Estimates, from a fitted model

Columns: ML-estimated Young's modulus [GPa]; ML-estimated melting point [K]; ML-estimated formation enthalpy [eV per atom]; ML-estimated highest phonon frequency ω_max [cm⁻¹]
HfTi4Ce4N | 90 1400 -0.41 460
Rh0.94Cu0.06 | 330 1900 0.03 240
orthorhombic CaMnAs2 (Pnma) | 90 1400 -0.8 250
Mn6P4C7N3 (Fm-3m) | 160 1300 -0.01 1400
Al0.8Co1.896Fe4.424Mo0.88 | 210 1500 -0.10 340
YN3 | 110 1200 -0.56 1900
ZrN0.2417C0.7252 (Fm-3m) | 430 3600 -1.3 550
Ru3C2 | 340 1900 0.12 690